Estimated by a model fitted to DFT

Q: What does ML-estimated HSE06 give for the H_i–Li_i pair in c-elemental silicon?
A: The pair binding energy (Fermi level at the conduction band minimum, positive = bound) is 1.09 eV.

Task: estimate the estimated HSE06 result for the W_Hf–Mn_i pair in monoclinic hafnium dioxide.
Answer: pair binding energy (neutral pair from neutral constituents, positive = bound) 0.54 eV

Q: What does ML-HSE06 give for interstitial Cl next to interstitial Cr in beta-Ga2O3 (C2/m) (remark: shallow levels aren't counted)?
A: The (+/0) donor level above the valence band is 3.42 eV.

Q: What does ML-HSE06 give for the Zr_Zn–Co_i pair in wurtzite zinc(II) oxide (#186)?
A: The pair binding energy (Zr_Zn^2+ + Co_i^+ ⇌ (Zr_Zn–Co_i)^3+, positive = bound) is -1.09 eV.

Q: What does surrogate HSE06 give for the Ca_Zr–Mg_Zr pair in monoclinic zirconium oxide (#14)?
A: The pair binding energy (Fermi level at the host's own trapped hole's level, positive = bound) is 0.42 eV.

Task: estimate the surrogate r2SCAN result for diffusion of the S_C-V_C complex in 3C-carborundum (q = 0).
Answer: migration barrier 4.22 eV

Task: estimate the ML-predicted HSE06 result for the Zr_B–Zr_B pair in h-boron nitride (#194).
Answer: pair binding energy (Zr_B^- + Zr_B^- ⇌ (Zr_B–Zr_B)^2-, positive = bound) 0.76 eV

Q: What does ML-predicted HSE06 give for the Ba_Ga–V_N pair in wurtzite gallium(III) nitride (#186)?
A: The pair binding energy (Ba_Ga^- + V_N^+ ⇌ (Ba_Ga–V_N)^0, positive = bound) is 2.11 eV.